Estimates, from a fitted model

For each compound: ML-estimated Poisson's ratio ν; ML-estimated formation energy [eV/atom]; ML-estimated Debye temperature [kelvins]
GdSi2 0.30 -0.61 336
Ti6CeSiC4 (P6_3/mmc) 0.20 -0.87 630
ZrTa6.07V0.02 0.35 -0.01 242
Au0.95Ag0.05 0.42 0.02 168
Ti3Pd 0.34 -0.39 348
NdCrO2 0.30 -2.73 381
Rb3Ta2Ag3Se8 0.29 -0.89 128
EuB5.2Sb0.8 0.21 -0.49 489
Mg3SnO4 0.25 -2.58 534
LuBe13 0.10 -0.18 885
LuSe6 0.29 -0.66 157
GeCl2 0.27 -0.91 184
CeTi4B2N4 0.22 -1.58 674
Tm3Ti3FeO12 0.30 -3.37 492
Sc6V4Li7N3 0.26 -0.58 417
Mg0.96Mn0.04Se2H2 0.29 -0.63 212